Predictions of a model fitted to DFT for known or invented materials

Q: What does ML-DFT-r2SCAN give for a (11-20)-oriented surface of rhombohedral Sr12CdGe12Ru3 [R3m, #160]?
A: The *CO adsorption energy ΔE from r2SCAN is -2.0 eV.

Task: estimate the ML model of the study of adsorption in HSE06 (starting from r2SCAN's structures) result for a (100)-oriented surface of monoclinic KCoB4O6F3 [P21/c, #14].
Answer: energy of adsorption of CO from the Heyd–Scuseria–Ernzerhof (HSE06) functional -0.2 eV

Q: What does ML-RPBE give for a (111)-oriented surface of monoclinic CuSbTe2 [C2/m, #12]?
A: The H adsorption energy (RPBE) is 0.5 eV.

Task: estimate the ML-BEEF-vdW, on RPBE's structures result for a (001)-oriented surface of orthorhombic CrGe2 [Pnma, #62].
Answer: ΔE_ads of H* (DFT, BEEF-vdW) 0.1 eV

Q: What does ML-RPBE give for a (001)-oriented surface of tetragonal SmPd2Al2 [I4/mmm, #139]?
A: The OH adsorption energy using the revised PBE functional of Hammer, Hansen and Nørskov is -1.8 eV.

Task: estimate the ML model of the study of adsorption in HSE06+D4 (starting from r2SCAN's structures) result for a (106)-oriented surface of tetragonal Zn3TiO2 [P4mm, #99].
Answer: E_ads of CO (HSE06+D4) -1.1 eV

Task: estimate the ML-RPBE result for a (211)-oriented surface of tetragonal BaCu2InS4 [I-42m, #121].
Answer: CO adsorption energy using the revised PBE functional of Hammer, Hansen and Nørskov -0.4 eV

Task: estimate the ML-DFT-r2SCAN result for a (10-10)-oriented surface of trigonal CdSb4Se4 [P-3m1, #164].
Answer: *H2O adsorption energy ΔE from r2SCAN -0.4 eV

Q: What does ML-RPBE give for a (0001)-oriented surface of rhombohedral YSc9Ti12BeAl3Ag [R3m, #160]?
A: The CO adsorption energy using the revised PBE functional of Hammer, Hansen and Nørskov is -2.7 eV.

Q: What does ML-RPBE give for a (001)-oriented surface of tetragonal Co4Ru [I4/m, #87]?
A: The H adsorption energy (RPBE) is -0.4 eV.

Task: estimate the ML-RPBE result for a (100)-oriented surface of cubic Ti3Nb3Al5N7 [Im-3m, #229].
Answer: H adsorption energy (RPBE) -0.4 eV

Task: estimate the ML model of the study of adsorption in HSE06 (starting from r2SCAN's structures) result for a (103)-oriented surface of tetragonal Ni2PdAl3 [P4/mmm, #123].
Answer: O adsorption energy (HSE06) -0.8 eV

Q: What does an ML model of the study of adsorption in HSE06 (starting from r2SCAN's structures) give for a (201)-oriented surface of tetragonal ScRuPd6 [P4/mmm, #123]?
A: The energy of adsorption of NH3 from the Heyd–Scuseria–Ernzerhof (HSE06) functional is -1.1 eV.

Task: estimate the ML-RPBE result for a (111)-oriented surface of orthorhombic Ca2Au3Sb [Fmmm, #69].
Answer: H adsorption energy (RPBE) 0.0 eV

Q: What does an ML model of the study of adsorption in HSE06+D4 (starting from r2SCAN's structures) give for the (112) surface of CuGa4 [I4/mmm]?
A: The E_ads of CO (HSE06+D4) is -0.5 eV.

Task: estimate the ML-BEEF-vdW, on RPBE's structures result for the (110) surface of TiPd2Au6 [Pmm2].
Answer: E_ads of CO (BEEF-vdW) -0.9 eV

Task: estimate the ML model of the study of adsorption in HSE06 (starting from r2SCAN+rVV10's structures) result for a (130)-oriented surface of orthorhombic GaSbO4 [Cmmm, #65].
Answer: energy of adsorption of CO from the Heyd–Scuseria–Ernzerhof (HSE06) functional -0.8 eV

Q: What does ML-DFT-r2SCAN give for the (201) surface of YSn [Pnma]?
A: The r²SCAN adsorption energy of C is 2.8 eV.

Q: What does ML-RPBE give for a (010)-oriented surface of orthorhombic MoBi5 [Cmmm, #65]?
A: The OH adsorption energy using the revised PBE functional of Hammer, Hansen and Nørskov is 0.6 eV.

Q: What does an ML model of the study of adsorption in HSE06+D4 (starting from r2SCAN+rVV10's structures) give for a (110)-oriented surface of cubic Cu3InS4 [P-43m, #215]?
A: The E_ads of CO (HSE06+D4) is -0.7 eV.

Task: estimate the ML-RPBE result for a (10-14)-oriented surface of rhombohedral LaPaC2 [R-3m, #166].
Answer: N adsorption energy (RPBE) -1.2 eV

Task: estimate the ML-DFT-r2SCAN result for a (021)-oriented surface of orthorhombic MnFeB [Cmcm, #63].
Answer: r²SCAN adsorption energy of F -1.2 eV

Q: What does an ML model of the study of adsorption in HSE06+D4 (starting from r2SCAN's structures) give for the (11-20) surface of Al2S3 [R3m]?
A: The E_ads of OH (HSE06+D4) is 0.3 eV.

Q: What does ML-RPBE give for a (010)-oriented surface of orthorhombic Ti2GaAs [Cmcm, #63]?
A: The NH2 adsorption energy using the revised PBE functional of Hammer, Hansen and Nørskov is -0.1 eV.